Estimates, from a fitted model

Parameter used for Fe2.45Ti0.55O4 — ML-estimated elastic constant C44: 52 GPa